A fitted model's guesses for real and hypothetical materials (not first-principles results).

ML-HSE06 run on rubidium gadolinium thallium selenide (RbGd2TlSe4) (space group Pm-3m) finished: ε_∞ = 6.49